# ML estimates for known or invented materials (not first-principles results)

We ran ML-HSE06 + spin-orbit coupling on an In<sub>0.375</sub>Ga<sub>0.625</sub>As<sub>0.375</sub>Sb<sub>0.625</sub>/In<sub>0.375</sub>Ga<sub>0.625</sub>As<sub>0.8125</sub>Sb<sub>0.1875</sub> heterostructure (substrate: InP(001)) (remark: this method failed a lab check) and found that its E<sub>v</sub>(In<sub>0.375</sub>Ga<sub>0.625</sub>As<sub>0.375</sub>Sb<sub>0.625</sub>) - E<sub>v</sub>(In<sub>0.375</sub>Ga<sub>0.625</sub>As<sub>0.8125</sub>Sb<sub>0.1875</sub>) is 0.4 eV.
We ran ML-PBEsol on intermetallic ScPd<sub>2</sub>Sn in Fm-3m, #225 and found that its bulk modulus B<sub>0</sub> is 142 GPa.